ML-r²SCAN gives NiHg2In4Pb2 (C2/m, no. 12) a bulk modulus of 47.6 GPa.
ML-r²SCAN gives K2Ba(NO2)4 (Pbca, no. 61) a static dielectric constant of 6.07.
ML-r²SCAN predicts that BaGd2CuO5 (P3m1, no. 156) (remark: without LO-TO splitting) has a highest zone-center phonon frequency of 628 cm⁻¹.
ML-r²SCAN gives Cs2Rb3F5 (C2/m) a hole mass of 5.5 m_e.
ML-RPBE gives a ScTiN2(11-20) slab (R-3m, no. 166) an adsorption energy of N by RPBE of 0.53 eV.
ML-r2SCAN+rVV10 with HSE06 band edges predicts that an Y(0001)/Sr-terminated orthorhombic perovskite-structured SrHfO3(101) stack has an electron barrier of 1.15 eV.
ML-r2SCAN+rVV10 predicts that V6NiZn (Pm-3, no. 200) has a bulk modulus of 189 GPa.
ML-r²SCAN predicts that K3NaW2O8 (C2/c, no. 15) has a hole mass of 11.0 m_e.
ML-r2SCAN+rVV10 gives body-centered tetragonal In(101) on top of hexagonal MoSe2(0001) (remark: this method failed a lab check) a work of separation of 0.43 J/m².
ML-r²SCAN predicts that CoSn3Bi8Au10F2 (C2, no. 5) has a plasma frequency of 2.98 eV.
ML-r²SCAN predicts that TaIr3 (Pm-3m) has a mean linear thermal expansion at 300 K of 6.0 ppm/K.
ML-HSE06 + spin-orbit coupling predicts that In0.5625Al0.125Ga0.3125P/In0.875Ga0.125As on InP(001) (remark: this method failed a lab check) has an electron barrier from the first layer into the second of -0.72 eV.
ML-r²SCAN gives a CrAg2(010) slab (Fddd, no. 70) a work function of 4.30 eV.
ML-r²SCAN gives MoOF4 (I4, no. 79) a bulk modulus of 12.4 GPa.
ML-r²SCAN gives Sr-doped Ir at 800 K a free energy of segregation to grain boundaries of -2.26 eV.
an ML model of a dielectric-dependent hybrid + spin-orbit coupling predicts that the Pb0.5Ba0.5SnO3/Ag0.5Na0.5TaO3 heterojunction, pseudomorphic on PbTiO3(001) (remark: this method failed a lab check) has an electron barrier from the first layer into the second of 0.54 eV.